Machine-learning estimates, not calculations

cubic BN, Cl on N's site next to interstitial Cr by ML-estimated HSE06 -> binding energy for E_F pinned at the conduction band's bottom 1.94 eV
tetragonal SrTiO3, nearest-neighbor pair of a missing Ti atom and an As_Sr substitution by surrogate HSE06 -> reaction energy gain for As_Sr(-1) + v_Ti(-4) → As_Sr–v_Ti(-5) 0.1 eV
germanium, nearest-neighbor pair of interstitial F and Se on the Ge site by ML-HSE06 -> binding energy for all-neutral constituents 1.61 eV
hafnon, HfSiO4, Be on Si's site next to Nb on Si's site by surrogate HSE06 -> binding energy (positive if they attract) (Fermi level at the valence band's top) -0.07 eV
hexagonal La2O3 [P-3m1], Sc_La-Be_i complex by ML-HSE06 -> binding energy (attraction positive) for Sc_La(0) + Be_i(+2) → Sc_La–Be_i(+2) 0.55 eV
m-HfO2, complex of Be on the Hf site and substitutional P on the O sublattice by ML-HSE06 -> binding energy associated with Be_Hf(-2) + P_O(+1) → Be_Hf–P_O(-1) 2.28 eV
monoclinic ZrO2 [P21/c], In_Zr-Cu_i complex by ML-predicted HSE06 -> complex binding energy for total charge +2 0.78 eV
silicon, Pt_Si substitutional defect and Cl on the Si sublattice side by side by ML-HSE06 -> binding energy (positive if they attract) (Cl_Si(0) + Pt_Si(-1) → Cl_Si–Pt_Si(-1)) 1.91 eV
2H-MoS2, one P atom in place of a host S atom as a nearest neighbour of an interstitial Cl atom by ML-HSE06 -> binding energy with the Fermi level at the conduction band's bottom 0.25 eV
fluorite CeO2, complex of Ba replacing a Ce atom and a Li atom occupying a Ce site by ML-predicted HSE06 -> binding energy with the Fermi level at mid-gap 0.18 eV
β-Ga2O3, nearest-neighbor pair of a Ni_i interstitial and sodium on the gallium site by ML-HSE06 -> binding energy (positive if they attract) (Fermi level at the host's own trapped hole's level) 0.69 eV
wurtzite AlN [P63mc], complex of substitutional La on the Al sublattice and a N atom at an interstitial site by ML-predicted HSE06 -> reaction energy gain for La_Al(0) + N_i(+2) → La_Al–N_i(+2) 0.41 eV